## TePbS₂O (space group Cmm2)
ML-r2SCAN meta-GGA results
r2SCAN gap without the coupling: 1.2 eV

## Na₂RhF₅ (space group P4₂/nmc)
ML-r2SCAN meta-GGA results
r2SCAN gap without the coupling: 2.0 eV

## NiGeO₃ (space group R3̄)
ML-r2SCAN meta-GGA results
r2SCAN gap without the coupling: 3.1 eV

## TlBr₃ (space group C2/m)
ML-r2SCAN meta-GGA results
r2SCAN gap without the coupling: 1.8 eV

## NbI₃F (space group C2/m)
ML-r2SCAN meta-GGA results
r2SCAN gap without the coupling: 1.1 eV

## C9H12BPO4 (space group P21)
ML-r2SCAN meta-GGA results
r2SCAN gap without the coupling: 4.4 eV

## PtI₂ (space group R3̄m)
ML-r2SCAN meta-GGA results
r2SCAN gap without the coupling: 1.3 eV

## ZnHfF6 (space group Fm-3m)
ML-r2SCAN meta-GGA results
r2SCAN gap without the coupling: 7.0 eV

## RaNiPoO₆ (space group P312)
ML-r2SCAN meta-GGA results
r2SCAN gap without the coupling: 1.3 eV

## C₆H₁₆Cl₆ZrN₂Br₂ (space group P2₁/c)
ML-r2SCAN meta-GGA results
r2SCAN gap without the coupling: 3.8 eV

## CaMoO4 (space group Cmcm)
ML-r2SCAN meta-GGA results
r2SCAN gap without the coupling: 4.4 eV

## Sr₂GeS₈O₂₈ (space group P2₁/c)
ML-r2SCAN meta-GGA results
r2SCAN gap without the coupling: 4.6 eV